Throughout this document, values are a machine-learned model's estimates of what the named functional would produce, not calculations or measurements. Some random noise has been added.

Here the pairing energy for neutral defects (energy released on pairing) for the Sc_i-W_Ce associate in ceria (cerium dioxide) (No. 225) is given by ML-hybrid DFT (HSE06) as 1.74 eV.
This section concerns Fe on B's site next to interstitial N in h-BN (P63/mmc), whose binding energy E_b for neutral defects (energy cost of separating the pair) in ML-hybrid DFT (HSE06) is 1.7 eV.
The value we adopt for the ML-hybrid DFT (HSE06) binding energy (positive = bound) for neutral defects of the Ta-As pair (Ta(B)–As(N)) in hexagonal boron nitride is 1.6 eV.
The complex binding energy for neutral defects (> 0 is attractive) obtained with ML-hybrid DFT (HSE06) for a defect pair of B at an interstitial site and O substituting for N (B_i–O_N) in wurtzite aluminum nitride (P63mc) is 1.0 eV.
What does ML-hybrid DFT (HSE06) give for the Eb (neutral defects, energy cost of separating the pair) of an Ag–Ni defect pair (Ag_i–Ni_i) in anatase TiO2 (#141)? about 0.48 eV.
According to ML-hybrid DFT (HSE06), the neutral-pair binding energy for the nearest-neighbour pair of carbon on the S sublattice and substitutional nitrogen on the S site in ML molybdenum disulfide equals about 1.7 eV.
